| compound | method | remark | unrelaxed work of separation [J/m^2] |
|---|---|---|---|
| IrSc in contact with a-HfO2 | ML-r2SCAN | a learned potential made the glass | 3.66 |
| Al3Co on amorphous ZrO2 | ML-r2SCAN | a learned potential made the glass | 1.88 |
| crystalline VW in contact with a-ZrO2 | ML-r2SCAN | a learned potential made the glass | 3.52 |
| crystalline HfLu in contact with a-ZrO2 | ML-r2SCAN | a learned potential made the glass | 5.09 |
| Ti3Re in contact with a-Al2O3, with 7 interfacial O atoms per nm² | ML-r2SCAN | a learned potential made the glass | 2.65 |
| Nb3Ru on amorphous HfO2 with 7 O/nm² between them | ML-r2SCAN | a learned potential made the glass | 3.20 |
| MgPd in contact with a-SiO2 | ML-r2SCAN | a learned potential made the glass | 1.14 |
| LaSi in contact with a-ZrO2 | ML-r2SCAN | a learned potential made the glass | 3.13 |